Approximate values from a learned model (not simulated directly):

Formula & Symmetry & Case & Functional & Remark & Result \\
\hline
Ni(NH3)2Br2 & C2/m & at 300 K & ML-DFT (r2SCAN) & - & lattice thermal conductivity κ_pure of isotopically pure material 2.51 W/(m K) \\
amorphous Al56Hf30B14 oxide & - & - & ML-r2SCAN+rVV10 & a learned potential made the glass & Young modulus 141 GPa \\
KTaO₃/LaSc₀.₂₅Al₀.₇₅O₃ heterojunction grown on KTaO₃(001) & - & - & an ML model of a dielectric-dependent hybrid + SOC & this method failed a lab check & VBO (KTaO₃ relative to LaAl₀.₇₅Sc₀.₂₅O₃) -0.14 eV \\
amorphous Mg50Al42S8 oxide & - & - & an ML model of a learned potential & - & ρ 2.90 g/cm3 \\
Be₀.₉Ti₀.₁O₁.₁ on GaN & - & - & ML-r2SCAN with hybrid band edges & a learned potential made the glass; this method failed a lab check & conduction band offset (Be₀.₉Ti₀.₁O₁.₁ minus GaN) 2.03 eV \\
Co₂Zn₅ & C2/c, no. 15 & - & ML-DFT (r2SCAN) & - & formation energy from the elements 0.01 eV per atom \\
ScTa₃AlN₃ & P4̄m2, no. 115 & neutral N monovacancy, nitrogen chemical potential at its upper limit & ML-DFT (r2SCAN) & - & E_f 2.64 eV \\
AgHgTeF & Fdd2, no. 43 & - & ML-DFT (r2SCAN) & - & estimated band gap 0.20 eV \\